Estimates, from a fitted model

# ML-estimated bulk modulus [GPa]; ML-estimated highest phonon frequency [cm^-1]
Li0.6Na0.4OsO3 is 152 725
CeB4.5Si1.5 is 164 1071
KC4O3N2H4Cl is 12.5 2960
NaI2F11 is 15.8 654
holmium sulfide (Ho3S4) is 93 320
cesium rubidium iron selenide (Cs0.747Rb0.083Fe1.72Se2) is 20.8 308
SrEr2Al2O7 is 183 758
CrCl0.99Br0.01O is 28.5 620